Approximate values: calculated results with some random noise added.

Method: approximate HSE06; property: binding energy (positive if they attract) (between neutral defects); structure: an In vacancy paired with Hf replacing In in bixbyite indium(III) oxide; value: about 1.57 eV.
With exchange and correlation described by approximate HSE06, the binding energy (positive if they attract) (between neutral defects) for Li replacing Zn paired with Li replacing Zn in B4 zinc(II) oxide (remark: a level of Li_Zn(0) may be missing; Li_Zn probably holds its hole too weakly here) is about 0.48 eV.
The binding energy (positive if they attract) (between neutral defects) obtained with approximate HSE06 for substitutional Ge paired with substitutional Al in diamond cubic silicon is 0.18 eV.
For Si replacing Zr paired with La replacing Zr in baddeleyite (zirconium dioxide), approximate HSE06 gives the binding energy (positive if they attract) (between neutral defects) as 0.59 eV.
With exchange and correlation described by approximate HSE06, the binding energy (positive if they attract) (between neutral defects) for an O interstitial paired with W replacing In in IGZO (P2/m, no. 10, an ordered alloy) (remark: the host may rearrange around W_In–O_i(0)) is 2.4 eV.
Note on substitutional Se paired with substitutional S in diamond cubic silicon (Fd-3m, no. 227): binding energy (positive if they attract) (between neutral defects) with approximate HSE06 is 2.2 eV.
Estimated binding energy (positive if they attract) (between neutral defects) for Zr replacing Al paired with Si replacing Al in alpha-aluminum oxide (R-3c, no. 167) (approximate HSE06): 2.4 eV.
According to approximate HSE06, the binding energy (positive if they attract) (between neutral defects) for Ag on Zn's site next to Al on Zn's site in wurtzite ZnO (P63mc) equals 2.48 eV.
The short answer is that the approximate HSE06 binding energy (positive if they attract) (between neutral defects) for Cl replacing S paired with Ag replacing Zn in zinc-blende ZnS is about 3.93 eV.
The predicted binding energy (positive if they attract) (between neutral defects) for interstitial H paired with Be replacing Ga in CuAu-type In0.5Ga0.5As (an ordered alloy), using approximate HSE06, is about 1.36 eV.
The binding energy (positive if they attract) (between neutral defects) obtained with approximate HSE06 for Mg replacing Hf paired with Mg replacing Hf in ferroelectric orthorhombic hafnia (remark: the host may rearrange around Mg_Hf–Mg_Hf(0); the host may rearrange around Mg_Hf(0)) is about 1.40 eV.
